Machine-learning estimates (not calculations)

[ML-r2SCAN+rVV10 with HSE06 band edges] silicon nitride (0001) (β-silicon nitride structure)–lead(111) interface: electron barrier = 3.72 eV
[ML-r2SCAN+rVV10 with HSE06 band edges] SnSiS3 (P21/c), Cl substituting for S (ClS) (remark: further charges may be stable): transition level above valence band (0/-1) = 2.00 eV
[ML-r2SCAN+rVV10 with HSE06 band edges] orthorhombic strontium hafnate (001) deposited on cubic zinc sulfide (110): valence offset (film less substrate) = -1.84 eV
[ML-PBEsol + spin-orbit coupling] PaTlSi4Os2 (Pm-3m): resistivity at 300 K = 48 μΩ cm
[ML-HSE06 + spin-orbit coupling] Al0.8125Ga0.1875As0.75Sb0.25/AlAs1−xSbx (x = 0.375) heterojunction on a (001) In0.3125Al0.6875Sb substrate (remark: this method failed a lab check): hole barrier from the first layer into the second = 0.04 eV
[ML-HSE06 hybrid DFT] Ba5Zn3Cd2P10Se30 (P21): predicted band gap = 2.53 eV
[ML-r2SCAN+rVV10] amorphous Sn61In28Si11 oxide (remark: a learned potential made the glass): Young's modulus = 115 GPa
[ML-DFT (PBEsol)] Te3Pd2Ga2 (R-3m): resistivity at 300 K = 48 μΩ cm
[ML-r2SCAN meta-GGA] GdTaO4 (P2/c): static dielectric constant = 16.4
[ML-r2SCAN meta-GGA] a-Si0.95Al0.05O0.987N0.658 (remark: a learned potential made the glass): predicted gap with tail states = 3.69 eV
[ML-r2SCAN meta-GGA] WPd6Zn (P4/mmm): plasma frequency = 2.62 eV
[ML-r2SCAN meta-GGA] FeRhSe (I4mm): predicted band gap = 0.00 eV